Machine-learned estimates follow: all values approximate what the named method would give, and none is a calculation or measurement. Some random noise has been added.

Applied to the S_O–Mg_Sn pair in cassiterite (SnO2), ML-estimated hybrid DFT (HSE06) gives the pair binding energy (neutral defects, energy released on pairing) as about 1.06 eV.
The short answer is that the ML-estimated hybrid DFT (HSE06) binding energy (positive if they attract) (between neutral defects) for a native N interstitial adjacent to an As substitutional on N in hexagonal boron nitride is 3.57 eV.
The predicted E_b for neutral defects (energy released on pairing) for a tungsten–vacancy defect pair (W_La–Vac_O) in rhombohedral perovskite AlLaO3, using ML-estimated hybrid DFT (HSE06), is 0.86 eV.
In this work, the binding energy of the complex for neutral pair from neutral constituents (positive means attraction) for Si on N's site next to interstitial W in BN (F-43m) at the ML-estimated hybrid DFT (HSE06) level is 4.4 eV.
ML-estimated hybrid DFT (HSE06) predicts the complex binding energy (sum of the two neutral formation energies minus that of the neutral pair) for the sulfur-on-Se substitution as a nearest neighbour of lithium substituting for W in 1L-WSe2 to be 1.04 eV.
For the Bi_S substitutional defect in the first coordination shell of an adsorbed silver atom in 1L-MoS2, the ML-estimated hybrid DFT (HSE06) defect-pair binding energy (all species neutral, positive for attraction) is about 1.2 eV.
At the ML-estimated hybrid DFT (HSE06) level, the binding energy (positive if they attract) (between neutral defects) for a defect pair of a vacant titanium site and substitutional copper on the strontium site in tetragonal SrTiO3 (I4/mcm) is 1.5 eV.
The association energy (neutral defects, positive = bound) that ML-estimated hybrid DFT (HSE06) assigns to the vanadium interstitial adjacent to the Zn interstitial in rock-salt magnesium oxide is 3.56 eV.
Estimated association energy for neutral defects (positive if bound) for V_O-As_Hf in ordered Hf0.5Zr0.5O2 (Pc, ordered alloy) (ML-estimated hybrid DFT (HSE06)): 1.6 eV.
For a system consisting of the vacancy–bismuth complex (v_Si–Bi_C) in zincblende SiC, the ML-estimated hybrid DFT (HSE06) binding energy (positive if they attract) (between neutral defects) is 8.07 eV.
Applied to a complex of an interstitial vanadium atom and an interstitial Zn atom in cuprite Cu2O, ML-estimated hybrid DFT (HSE06) gives the binding energy (positive if they attract) (between neutral defects) as 1.56 eV.
Next is a nearest-neighbor C$_{\mathrm{O}}$–Pt$_{\mathrm{i}}$ pair in anatase TiO$_2$, where ML-estimated hybrid DFT (HSE06) puts the E$_{bind}$ (positive means attraction) for neutral pair from neutral constituents at 4.1 eV.
The entry for an Y–Cl defect pair (Y_Ti–Cl_i) in antiferrodistortive strontium titanate records the ML-estimated hybrid DFT (HSE06) E_bind (neutral pair from neutral constituents, energy cost of separating the pair) as about 1.19 eV.
